* orthorhombic ScSeS (#62), v$_{\mathrm{S}}$ migration, path: the easiest: ML-r2SCAN on a learned potential's paths migration energy barrier 0.92 eV
* Pnma PtSi(011)/P4$_{2}$/mnm MgTa$_{2}$O$_{6}$(101) contact: ML-r2SCAN+rVV10 with HSE06 band edges (remark: this method failed a lab check) Schottky barrier Φ$_{n}$ 0.49 eV